Properties predicted by machine learning for possibly hypothetical materials (not first-principles results)

We ran ML-r²SCAN+rVV10 on BaCa2Al2As4 (space group C2/m) and found that its Poisson's ratio σ is 0.256. We ran ML-r2SCAN meta-GGA on ScRu (space group Pm-3m) and found that its Poisson's ratio σ is 0.329. When Mn₃Ge₂Al₂ (space group C2/m, #12) is calculated with ML-r2SCAN meta-GGA, the Poisson's ratio σ is 0.217. When Ga₂SnPt₂ (space group P-3m1, #164) is calculated with ML-r2SCAN meta-GGA, the Poisson's ratio σ is 0.387. When Ga₂Al₄IrCa₂ (space group I4/mmm, #139) is calculated with ML-r2SCAN meta-GGA, the Poisson's ratio σ is 0.244. We ran ML-r²SCAN+rVV10 on ordered Ta₀.₂₅Nb₀.₇₅Se₂ (space group R-3m, #166) and found that its Poisson's ratio σ is 0.259. We ran ML-r2SCAN meta-GGA on CoZr₈ (space group I4/mmm, #139) and found that its Poisson's ratio σ is 0.369. We ran ML-r2SCAN meta-GGA on AcNpPO2 (space group Cmcm) and found that its Poisson's ratio σ is 0.278. We ran ML-r2SCAN meta-GGA on La₂OTe₂ (space group P2₁/c, #14) and found that its Poisson's ratio σ is 0.301. We ran ML-r2SCAN meta-GGA on PtPd₂Ni₃ (space group P-1, #2) and found that its Poisson's ratio σ is 0.335. We ran ML-r2SCAN meta-GGA on Ga₅Hf₁₀LaB₂C₇ (space group Cmmm, #65) and found that its Poisson's ratio σ is 0.208. When IrTiBe (space group Imma, #74) is calculated with ML-r2SCAN meta-GGA, the Poisson's ratio σ is 0.294. We ran ML-r2SCAN meta-GGA on ZnAgF₆ (space group R-3, #148) and found that its Poisson's ratio σ is 0.188. We ran ML-r²SCAN+U on GaFeZnO₄ (space group Imma, #74) and found that its Poisson's ratio σ is 0.315. When KTeO₆P (space group Fddd, #70) is calculated with ML-r2SCAN meta-GGA, the Poisson's ratio σ is 0.276. When Ba₁₂Os (space group I4/mmm, #139) is calculated with ML-r2SCAN meta-GGA, the Poisson's ratio σ is 0.250. We ran ML-r2SCAN meta-GGA on CaGaO₅As (space group Imm2, #44) and found that its Poisson's ratio σ is 0.304. When Zn₄Sc₃Mg (space group Fm-3m, #225) is calculated with ML-r2SCAN meta-GGA, the Poisson's ratio σ is 0.235. When LaMg (space group P63/mmc) is calculated with ML-r2SCAN meta-GGA, the Poisson's ratio σ is 0.257. When Sr4Ga3Si (space group Pmm2) is calculated with ML-r2SCAN meta-GGA, the Poisson's ratio σ is 0.224. We ran ML-r2SCAN meta-GGA on Ir2Au3Zn4 (space group C2/m) and found that its Poisson's ratio σ is 0.372. When Ta3RuSi2C (space group Fd-3m) is calculated with ML-r2SCAN meta-GGA, the Poisson's ratio σ is 0.256. We ran ML-r2SCAN meta-GGA on CuRh₂ (space group Pnma, #62) and found that its Poisson's ratio σ is 0.323. We ran ML-r²SCAN+rVV10 on Ba3Lu2S (space group P-3m1) and found that its Poisson's ratio σ is 0.264. We ran ML-r2SCAN meta-GGA on Mo3Re2C4 (space group R3m) and found that its Poisson's ratio σ is 0.225. When Rh₄Ru₁₂Al₃Ta₂Mg₃ (space group I4/mmm, #139) is calculated with ML-r2SCAN meta-GGA, the Poisson's ratio σ is 0.287. When Rh₂CuMgYLa₆ (space group R-3m, #166) is calculated with ML-r2SCAN meta-GGA, the Poisson's ratio σ is 0.345. When Sn₂GaHgSr₃ (space group Imm2, #44) is calculated with ML-r2SCAN meta-GGA, the Poisson's ratio σ is 0.231. We ran ML-r²SCAN+rVV10 on ordered Si₀.₅Ge₁.₅AsS₃ (space group C2/m, #12) and found that its Poisson's ratio σ is 0.252. We ran ML-r2SCAN meta-GGA on Pt₂InTi₅ (space group P-4m2, #115) and found that its Poisson's ratio σ is 0.301. When ZrNiRhCu (space group Pmmm) is calculated with ML-r2SCAN meta-GGA, the Poisson's ratio σ is 0.312. When ScAl3Cu2Pd4 (space group P21/m) is calculated with ML-r2SCAN meta-GGA, the Poisson's ratio σ is 0.358.